Note: every value here is a machine-learned estimate of the named method's result; none was calculated or measured. Some random noise has been added.

If ML-estimated r2SCAN is used for F at an interstitial site at the amorphous HfO2/Ge(001) interface (remark: an idealized interface; a learned potential made the glass), the resulting segregation energy (energy change on moving the dopant from inside the semiconductor to its most stable interface site) is about -1.6 eV.
Note that the ML-estimated r2SCAN energy of segregation (dopant at the optimal interface site minus dopant in the semiconductor) for the amorphous Ti0.6Zn0.4O1.6/SiGe(001) heterointerface hosting the Mn_i defect (remark: an idealized interface; a learned potential made the glass) is about -0.9 eV.
The neutral binding energy (referenced to the two isolated neutral defects, positive if pairing is favoured) obtained with ML-estimated HSE06 for a pair of adjacent defects in bulk 2H-MoS2 comprising one Mg atom in place of a host Mo atom and the Sb_Mo substitutional defect is 0.5 eV.
ML-estimated HSE06 predicts the association energy (energy released on pairing, with all species neutral) for one P atom in place of a host La atom immediately neighbouring one H atom in an interstitial position in La2O3 to be about 1.3 eV.
ML-estimated HSE06 neutral-pair binding energy for a single Sb atom replacing Ti with an extra vanadium atom between lattice sites as its nearest neighbour in TiO2 (I41/amd): about 0.1 eV.
Note on the complex formed when Pd at an interstitial site joins a complex of one vacancy and four Ga on adjoining lattice sites in germanium (remark: all defects neutral): binding energy of the added interstitial with ML-estimated HSE06 is about 3.3 eV.
